According to ML-r2SCAN with HSE06 band edges, an Ag monovacancy in Ba2YAg5S6 (space group C2/m) (remark: further charges may be stable) has a transition level above valence band (0/-1) of 0.04 eV.
At the ML-r2SCAN with HSE06 band edges level, interstitial O in CsKLi2P2O7 (space group Cmm2) (remark: further charges may be stable) shows a transition level above valence band (0/-1) of 3.25 eV.
At the ML-DD-RSH-CAM level, a S-for-C substitution in Sc4C3 (space group I-43d) (remark: further charges may be stable) shows a transition level above valence band (0/-1) of 1.05 eV.
According to ML-DD-RSH-CAM, a Si-for-Sb substitution in CdSbS2Cl (space group Pnma) (remark: further charges may be stable) has a transition level above valence band (0/-1) of 1.52 eV.
At the ML-HSE06 hybrid DFT level, O on S's site in Ba2P2S6 (space group P21/c) (remark: further charges may be stable) shows a transition level above valence band (0/-1) of 3.82 eV.
According to ML-r2SCAN with HSE06 band edges, Br on O's site in Li2O (space group Pnma) (remark: further charges may be stable) has a transition level above valence band (0/-1) of 6.84 eV.
At the ML-HSE06 hybrid DFT level, a Mg-for-In substitution in CdIn2GeAs4 (space group I-42m) (remark: further charges may be stable) shows a transition level above valence band (0/-1) of 0.02 eV.
At the ML-r2SCAN with HSE06 band edges level, a N-on-O antisite in Zn2AlO2N (space group Cmc21) (remark: further charges may be stable) shows a transition level above valence band (0/-1) of 1.51 eV.
At the ML-r2SCAN with HSE06 band edges level, N on Ga's site in Ga2Se3 (space group Cc) (remark: further charges may be stable) shows a transition level above valence band (0/-1) of 1.18 eV.
According to ML-r2SCAN with HSE06 band edges, S on O's site in Ge(SeO3)2 (space group Pa-3) (remark: further charges may be stable) has a transition level above valence band (0/-1) of 4.87 eV.
According to ML-r2SCAN+rVV10 with HSE06 band edges, Al on In's site in Sr3In2P4 (space group Pnnm) (remark: further charges may be stable) has a transition level above valence band (0/-1) of 1.65 eV.
According to ML-DD-RSH-CAM, a F-for-Se substitution in SiSeS (space group P21/c) (remark: further charges may be stable) has a transition level above valence band (0/-1) of 2.79 eV.
According to ML-HSE06 hybrid DFT, a P monovacancy in La3Ge11P29Ir12Au2 (space group P-4m2) (remark: further charges may be stable) has a transition level above valence band (0/-1) of 0.25 eV.
At the ML-r2SCAN with HSE06 band edges level, a Rh-for-Ca substitution in Ca2(Se2O5)(SeO3) (space group P-1) (remark: further charges may be stable) shows a transition level above valence band (0/-1) of 3.34 eV.
At the ML-HSE06 hybrid DFT level, a Ni monovacancy in LiNiSiSe3 (space group Cc) (remark: further charges may be stable) shows a transition level above valence band (0/-1) of 0.66 eV.
According to ML-r2SCAN+rVV10 with HSE06 band edges, a C-for-As substitution in SrMg2As2 (space group P-3m1) (remark: further charges may be stable) has a transition level above valence band (0/-1) of 0.46 eV.
At the ML-r2SCAN+rVV10 with HSE06 band edges level, a S monovacancy in Cd2AuGaS4 (space group I-42m) (remark: further charges may be stable) shows a transition level above valence band (0/-1) of 1.51 eV.
At the ML-r2SCAN+rVV10 with HSE06 band edges level, a S monovacancy in CsScS2 (space group P63/mmc) (remark: further charges may be stable) shows a transition level above valence band (0/-1) of 2.86 eV.
According to ML-r2SCAN+rVV10 with HSE06 band edges, Ni on Mg's site in MgCd4S5 (space group I-4) (remark: further charges may be stable) has a transition level above valence band (0/-1) of 2.45 eV.
At the ML-r2SCAN with HSE06 band edges level, a Mg-for-Y substitution in BaYSi6O2 (space group Pna21) (remark: further charges may be stable) shows a transition level above valence band (0/-1) of 0.17 eV.
According to ML-r2SCAN with HSE06 band edges, interstitial N in Mg2GaPN4 (space group Pmn21) (remark: further charges may be stable) has a transition level above valence band (0/-1) of 2.35 eV.
According to ML-HSE06 hybrid DFT, a S-on-Tc antisite in TcThS4 (space group P-6m2) (remark: further charges may be stable) has a transition level above valence band (0/-1) of 0.89 eV.
According to ML-HSE06 hybrid DFT, an O-for-P substitution in CaIr2P2 (space group P3221) (remark: further charges may be stable) has a transition level above valence band (0/-1) of 0.20 eV.
At the ML-DD-RSH-CAM level, a Be-for-Ga substitution in gallium(III) arsenide (space group F-43m) (remark: further charges may be stable) shows a transition level above valence band (0/-1) of 0.01 eV.
According to ML-DD-RSH-CAM, Te vacancy in Ag2CdSiTe4 (space group I-4) (remark: further charges may be stable) has a transition level above valence band (0/-1) of 1.22 eV.
At the ML-r2SCAN meta-GGA level, an Y-for-Zr substitution in zircon (ZrSiO4) (remark: further charges may be stable) shows a transition level above valence band (0/-1) of 0.59 eV.
According to ML-HSE06 hybrid DFT, N on O's site in Bi3SbO7 (space group P-1) (remark: further charges may be stable) has a transition level above valence band (0/-1) of 0.84 eV.
According to ML-r2SCAN+rVV10 with HSE06 band edges, an Ir-for-In substitution in InAl3Sb4 (space group P-43m) (remark: further charges may be stable) has a transition level above valence band (0/-1) of 0.78 eV.
At the ML-r2SCAN with HSE06 band edges level, interstitial P in zinc tin phosphide (space group I-42d) (remark: further charges may be stable) shows a transition level above valence band (0/-1) of 1.17 eV.
At the ML-HSE06 hybrid DFT level, an O monovacancy in CoLa2O4 (space group I41/a) (remark: further charges may be stable) shows a transition level above valence band (0/-1) of 3.36 eV.
According to ML-r2SCAN with HSE06 band edges, Se vacancy in CuAgGe2Sb2Se10 (space group C2/c) (remark: further charges may be stable) has a transition level above valence band (0/-1) of 0.94 eV.
At the ML-HSE06 hybrid DFT level, a H monovacancy in S4H5AgN2 (space group P21/c) (remark: further charges may be stable) shows a transition level above valence band (0/-1) of 1.29 eV.